Formula & Space group & Theory & Predicted energy gap [eV] \\
\hline
rhombohedral Hg₆TeO₆F₆ & R3̄, rhombohedral & ML-DFT (r2SCAN) & 0.31 \\
monoclinic Al₂TeSeCl₂ & Cm, monoclinic & ML-r2SCAN+rVV10 & 2.88 \\
tetragonal PtAl₁₃ScSr₂NO₁₀ & P4/nmm, tetragonal & ML-r2SCAN+rVV10 & 0.00 \\
tetragonal Y₇ZrGa₁₄Ge₇Bi₉ & P4/mmm, tetragonal & ML-r2SCAN+rVV10 & 0.00 \\
rhombohedral Na₃K₂₁Sb₈ & R3̄m, rhombohedral & ML-r2SCAN+rVV10 & 0.98 \\
tetragonal Mg₄IrRhGd₂ & P4/mmm, tetragonal & ML-DFT (r2SCAN) & 0.00 \\
tetragonal Al₂Ni₈Si & P4/mmm, tetragonal & ML-DFT (r2SCAN) & 0.00 \\
tetragonal Ge₆Ir₅Pb₄O₃₀ & P4mm, tetragonal & ML-DFT (r2SCAN) & 0.00 \\
tetragonal CoPdMg₆ & I4₁/a, tetragonal & ML-DFT (r2SCAN) & 0.00 \\
orthorhombic Al₂Ag₂Ba & Pnma, orthorhombic & ML-DFT (r2SCAN) & 0.00 \\
LaMg2GaO5 & C2/m & ML-DFT (r2SCAN) & 3.70 \\
tetragonal Au₃Pd₃Fe₄Ti₂ & P4/mmm, tetragonal & ML-DFT (r2SCAN) & 0.00 \\